Learned estimates of DFT results for known or invented materials

sodium magnesium oxide (Na2MgO2) in Immm, (001) slab by ML-r²SCAN -> ionization potential (IP) 2.78 eV
copper niobium telluride (Cu3NbTe4) in P-43m, niobium self-interstitial, at the allowed chemical potentials that minimize its formation energy by ML-r2SCAN+rVV10 with HSE06 band edges (remark: further charges may be stable) -> formation energy (EF = Eg/2) 2.06 eV
MgV2O6 in C2/m, Os on V's site by an ML model of the study of a defect (r2SCAN, against HSE06's band edges) (remark: further charges may be stable) -> E_form (mid-gap Fermi level, growth conditions favoring the defect) 1.34 eV
InSSe in Pnma by ML-HSE06 with spin-orbit coupling -> estimated electronic band gap 1.52 eV
H in the Co matrix (T = 650 K) by ML-r²SCAN -> ΔG_seg (bulk → GB) -0.21 eV
tetragonal NbPd3(101) deposited on tetragonal Ga2AsP(100) [zincblende (110)] by ML-r2SCAN+rVV10 with HSE06 band edges (remark: this method failed a lab check) -> Schottky barrier height for electrons 1.06 eV
Co6InGa5 in Pmmn, (100) surface by ML-RPBE -> energy of sulfur adsorption with the revised Perdew–Burke–Ernzerhof (RPBE) functional -1.45 eV
hafnium zirconium arsenide (HfZrAs2) in Cmcm by ML-GGA-PBEsol -> electrical resistivity at 300 K 36.0 μΩ cm
In0.875Ga0.125As/In0.5Al0.5As0.375P0.625 on In0.8125Al0.1875As(001) by ML-HSE06+SOC (remark: this method failed a lab check) -> Ev(first layer) - Ev(second layer) 0.32 eV
sodium chromium bismuth oxide (NaCr2BiO8) in P1 by ML-r2SCAN+U -> K0 40.1 GPa
gallium niobium oxide (GaNbO4) in C2/m, T/K = 300 by ML-r²SCAN -> κ_lat without phonon-isotope scattering 8.5 W/m-K
strontium aluminum oxide (SrAl2O4) in Pnma by ML-r²SCAN -> rigidity modulus 119 GPa
TiRuIrGa in F-43m, (110) surface by ML-r²SCAN -> vacuum work function 4.60 eV
melt-quenched amorphous ZrO2–MgO (67 mol% ZrO2, 33 mol% MgO) by ML-r²SCAN (remark: a learned potential made the glass) -> low-frequency dielectric constant 20.4
ClF7Pd2Sn2 in P1, fluorine vacancy, at the allowed chemical potentials that minimize its formation energy by ML-r2SCAN with HSE06 band edges (remark: further charges may be stable) -> formation energy (EF = Eg/2) 1.00 eV
Fr-Rb-Au compound FrRb3Au4 in R-3m by ML-r²SCAN (remark: without LO-TO splitting) -> highest phonon wavenumber at q = 0 (without LO–TO splitting) 127 cm-1